Estimates for ideal, clean interfaces

## CoAl(110) on Sc-ended ScB2(11−21) (aluminium diboride structure)
ML-estimated r²SCAN+rVV10 results
remark: this method has passed no lab check, and failed one on pairs that react
interfacial cleavage energy: 2.33 J/m2

## V3Ge(111) (Pm-3n)/Sc5Ge3(0001) (P63/mcm) interface
ML-estimated r²SCAN+rVV10 results
work of separation (WoS): 2.94 J/m2

## Sr2NI(10-14) (R-3m)/SnSe(100) (Pnma) interface
ML-estimated r²SCAN+rVV10 results
work of separation (WoS): 0.74 J/m2

## Tm(10-10) (P63/mmc)/W(110) (Im-3m) interface
ML-estimated r²SCAN+rVV10 results
work of separation (WoS): 3.54 J/m2